# Machine-learning estimates for real and hypothetical materials (not calculations)

amorphous Mg–Si–Ta–O–N (21.9 at.% Mg, 16.1 at.% Si, 3.3 at.% Ta, 51.7 at.% O and 7.1 at.% N) was studied in an ML model of a learned potential, where its density ρ equals 3.38 g/cc.